Estimates for ideal, clean interfaces

YSi₂(101̄0) (P6/mmm) on top of AgCu₂PS₄(010) (Pmn2₁) / ML-predicted r2SCAN+rVV10 (remark: this method failed a lab check: work of separation) / work of separation W_sep 0.69 J/m²
CaZn₂As₂(0001) (P3̄m1) on top of BaMg₂Bi₂(0001) (P3̄m1) / ML-predicted r2SCAN+rVV10 / work of separation W_sep 0.94 J/m²
I4/mmm WSi2(110) on P63/mmc Ti2AlN(0001) / ML-predicted r2SCAN+rVV10 / work of separation W_sep 5.17 J/m²
Ir(111)/SiO₂(101) (α-cristobalite type) / ML-predicted r2SCAN+rVV10 (remark: this method failed a lab check: a work of adhesion's change between two substrates) / work of separation W_sep 0.42 J/m²
Cu(111) (Fm3̄m) on top of Ac(100) (Fm3̄m) / ML-predicted r2SCAN+rVV10 / work of separation W_sep 2.42 J/m²
LuPd(111) (Pm3̄m) on top of Ge(111) (Fd3̄m) / ML-predicted r2SCAN+rVV10 (remark: this method failed a lab check: work of separation) / work of separation W_sep 2.34 J/m²
LuIr₂(110) (Fd3̄m) on top of Gd₃NbO₇(100) (Cmcm) / ML-predicted r2SCAN+rVV10 (remark: this method failed a lab check: work of separation) / work of separation W_sep 2.43 J/m²
Ag₂SeO₄(011) (Fddd) on top of CuI(110) (F4̄3m) / ML-predicted r2SCAN+rVV10 / work of separation W_sep 0.58 J/m²
Ge(100) (Fd3̄m) on top of MgAl₂O₄(100) (Fd3̄m) / ML-predicted r2SCAN+rVV10 / work of separation W_sep 1.48 J/m²
NiSb(0001) (P6₃/mmc) on top of Sc₂Si₂O₇(110) (C2/m) / ML-predicted r2SCAN+rVV10 (remark: this method failed a lab check: work of separation) / work of separation W_sep 1.5 J/m²
R3c ZnSnO3(11-20) on P-4m2 Si3Ge(112) [diamond structure (110)] / ML-predicted r2SCAN+rVV10 / work of separation W_sep 2.95 J/m²
P(010) (Cmce) on top of SnO₂(110) (P4₂/mnm) / ML-predicted r2SCAN+rVV10 / work of separation W_sep 0.43 J/m²
WC(112̄0) (P6̄m2) on top of Gd₂BiO₂(001) (I4/mmm) / ML-predicted r2SCAN+rVV10 / work of separation W_sep 3.17 J/m²
FeSe₂(001) (Pnnm) on top of BiTaO₄(100) (Pnna) / ML-predicted r2SCAN+rVV10 / work of separation W_sep 1.4 J/m²
TiSi(001) (Pnma) on top of Hf(101̄1) (P6₃/mmc) / ML-predicted r2SCAN+rVV10 / work of separation W_sep 3.58 J/m²
LaCu₂(101̄1) (P6/mmm) on top of SrHg(100) (Pm3̄m) / ML-predicted r2SCAN+rVV10 / work of separation W_sep 1.8 J/m²
NaBr(100) (Fm3̄m) on top of Y₂Ge₂O₇(001) (P4₃2₁2) / ML-predicted r2SCAN+rVV10 / work of separation W_sep 0.5 J/m²
Pm(0001) (P6₃/mmc) on top of ThGe(100) (Fm3̄m) / ML-predicted r2SCAN+rVV10 / work of separation W_sep 2.3 J/m²
Fd-3m PrMg2(110) on Fm-3m Cs2GeF6(110) / ML-predicted r2SCAN+rVV10 (remark: this method failed a lab check: work of separation) / work of separation W_sep 1.11 J/m²
Cu(100) (Fm3̄m) on top of Ag₃PSe₄(010) (Pmn2₁) / ML-predicted r2SCAN+rVV10 (remark: this method failed a lab check: work of separation) / work of separation W_sep 1.44 J/m²
Pm-3m LuMg(100) on P63mc AlN(10-10) / ML-predicted r2SCAN+rVV10 (remark: this method failed a lab check: work of separation) / work of separation W_sep 2.48 J/m²
Pt₃Sn(111)/TaN-terminated ε-Fe2N-type Ta₂N(1̄21̄1) / ML-predicted r2SCAN+rVV10 (remark: this method has passed no lab check, and failed one on pairs that react) / work of separation W_sep 3.87 J/m²
CuBS₂(110) (I4̄2d) on top of CaSe(100) (Fm3̄m) / ML-predicted r2SCAN+rVV10 / work of separation W_sep 0.33 J/m²
CuAu(001) (P4/mmm) on top of CuAlO₂(011̄2) (R3̄m) / ML-predicted r2SCAN+rVV10 (remark: this method failed a lab check: work of separation) / work of separation W_sep 1.44 J/m²
NiB(111) (Cmcm) on top of Al(111) (Fm3̄m) / ML-predicted r2SCAN+rVV10 / work of separation W_sep 2.59 J/m²
ScTe(101̄1) (P6₃/mmc) on top of VTc(100) (Pm3̄m) / ML-predicted r2SCAN+rVV10 / work of separation W_sep 3.73 J/m²
P6/mmm YCu5(0001) on P63/mmc Ti2GaN(0001) / ML-predicted r2SCAN+rVV10 / work of separation W_sep 4.37 J/m²
Pm-3m Fe4N(111) on Fm-3m ScAs(100) / ML-predicted r2SCAN+rVV10 / work of separation W_sep 2.53 J/m²
I41/amd Sn(100) on P6/mmm YCo5(10-10) / ML-predicted r2SCAN+rVV10 / work of separation W_sep 3.42 J/m²
Cu(111) (Fm3̄m) on top of TmTl(100) (Pm3̄m) / ML-predicted r2SCAN+rVV10 / work of separation W_sep 2.8 J/m²
LaMg₃(111) (Fm3̄m) on top of Co₂FeAl(111) (Fm3̄m) / ML-predicted r2SCAN+rVV10 / work of separation W_sep 3.16 J/m²
Ti₂AlN(0001) (P6₃/mmc) on top of PtIn₂(110) (Fm3̄m) / ML-predicted r2SCAN+rVV10 / work of separation W_sep 3.47 J/m²